Compound & Symmetry & Case & Method & Diffusion energy barrier [eV] \\
\hline
Ta$_2$AgSbAsSe$_7$ & P2$_1$/c & Se interstitial migration, path: the easiest & ML-r²SCAN+rVV10 on a learned potential's paths & 0.48 \\
K2UO4 & I4/mmm & O migration by the vacancy mechanism, charge: -2, path: the easiest & ML-HSE06 on a learned potential's paths & 0.58 \\
Ca$_3$CuTi$_4$O$_{12}$ & I4mm & migration of the O vacancy, ion charge: -2, path: the easiest & ML-HSE06 on a learned potential's paths & 0.51 \\
Pr3Sc3Al6Ga6Ni & P4/nmm & Al migration by the vacancy mechanism, path: the easiest & ML-r²SCAN on a learned potential's paths & 1.00 \\
Ba$_7$CaTi$_8$O$_{24}$ & I4mm & migration of the Ba vacancy, ion charge: 2, path: the easiest & ML-r²SCAN on a learned potential's paths & 4.45 \\
In$_4$Sb$_3$P & P$\bar{4}$3m & In interstitial migration, path: the easiest & ML-r²SCAN+rVV10 on a learned potential's paths & 0.69 \\
GdBi3O6 & I-42m & O migration by the interstitial mechanism, path: the easiest & ML-HSE06 on a learned potential's paths & 0.94 \\
SrPtSiO$_5$ & C2/c & Sr interstitial migration, ion charge: 2, path: the easiest & ML-HSE06 on a learned potential's paths & 1.08 \\